Machine-learning estimates, not calculations

{"formula": "interface between Ir(001) and CaMoO4(112)", "xc": "surrogate r2SCAN+rVV10", "remark": "this method failed a lab check: a work of adhesion's change between two substrates", "work of interfacial separation per unit area [J m⁻²]": 1.09}
{"formula": "cubic VRh3(100)/cubic HgF2(110) interface", "xc": "surrogate r2SCAN+rVV10", "remark": "this method failed a lab check: work of separation", "interface separation energy [J m⁻²]": 3.19}
{"formula": "cubic YPd3(110)/tetragonal TaAs(001) interface", "xc": "surrogate r2SCAN+rVV10", "interface separation energy [J m⁻²]": 3.99}
{"formula": "cubic Au(110)/cubic CdSe(110) interface", "xc": "surrogate r2SCAN+rVV10", "remark": "this method failed a lab check: work of separation", "interface separation energy [J m⁻²]": 1.02}
{"formula": "tetragonal CuAl2(101)/hexagonal TiSe(10-10) interface", "xc": "surrogate r2SCAN+rVV10", "interface separation energy [J m⁻²]": 1.16}
{"formula": "hexagonal Tb(10-11)/hexagonal Re(0001) interface", "xc": "surrogate r2SCAN+rVV10", "interface separation energy [J m⁻²]": 3.61}
{"formula": "cubic BaZrO3(100)/tetragonal Ba2PbO4(001) interface", "xc": "surrogate r2SCAN+rVV10", "interface separation energy [J m⁻²]": 2.67}
{"formula": "monoclinic Ga4GeO8(20-1)/rhombohedral Bi2Te3(0001) interface", "xc": "surrogate r2SCAN+rVV10", "interface separation energy [J m⁻²]": 0.3}